Machine-learning estimates, not calculations

Cd(0001)/Ca-terminated CaTiO3(010) interface; ML-r²SCAN+rVV10 (remark: this method failed a lab check: a work of adhesion's change between two substrates); work of separation W_sep: 0.55 J/m²
ReO3-type ScF3(110) deposited on cubic K2PdCl6(110); ML-r²SCAN+rVV10; work of separation W_sep: 0.46 J/m²